Surrogate-model predictions

Calculations on a cubic YPd3(110)/SiO2(001) [I-42d] junction with ML-predicted r2SCAN+rVV10 (remark: this method failed a lab check: work of separation) yield an interfacial work of separation of 2.2 J/m².